# ML estimates for materials that may not exist

| Formula | Symmetry | Case | Functional | Result |
|---|---|---|---|---|
| C14H16N2O2 | P2_1 | for T = 300 K | ML-r2SCAN+rVV10 | c-axis lattice thermal conductivity 1.71 W/m·K |
| AgCu3Cr4O12 (silver copper chromium oxide) | Im-3 | - | ML-r2SCAN+U | C12 145 GPa |
| ZrVCoTe3Se5 | P-1 | - | ML-r2SCAN+rVV10 | longitudinal wave velocity 2.90 km s⁻¹ |
| CoMg16Si15O48 | P312 | - | ML-HSE06 | magnetisation μ0M 0.024 T |
| Ca2MgIr4P3 | P-4m2 | - | ML-r²SCAN | ε′(633 nm) 1.6 |
| Y3Li2Pd intermetallic | Cmmm | - | ML-r²SCAN | imaginary part of the interband dielectric function at 0.5 eV 71 |
| Mo2Ni2Zn3 | C2/m | - | ML-r²SCAN | C44 105.0 GPa |
| TlNaSnCl6 (thallium sodium tin chloride) | P312 | - | ML-r²SCAN | r2SCAN Eg w/o SOC 2.93 eV |
| KNb(AsO4)2 | C2/c | - | ML-r²SCAN | cell volume per atom 15.8 Å3/atom |
| Y3Mg3PtAl2 intermetallic | P-62m | - | ML-r²SCAN | C13 58 GPa |
| C6H7IO4 | P-1 | - | ML-r²SCAN | r2SCAN Eg w/o SOC 3.88 eV |
| Ca2AgC (calcium silver carbide) | Cmcm | - | ML-r²SCAN | imaginary part of the interband dielectric function at 2 eV 13.0 |